Predictions of a model fitted to DFT for known or invented materials (not simulated directly):

LaPdAgZn (R3m) | ML-r2SCAN | absorption of a small sphere in water (400 to 700 nm): 25.9 μm²/μm³
RbIn₁₂Bi₃Pb₃ (I4mm) | ML-r2SCAN | absorption of a small sphere in water (400 to 700 nm): 9.6 μm²/μm³